Machine-learning estimates, not calculations

We ran surrogate HSE06 on H on Si's site next to Sb on Si's site in diamond cubic Si (Fd-3m) and found that its E_bind (energy cost of separating the pair) for Fermi energy at mid-gap is 0.88 eV.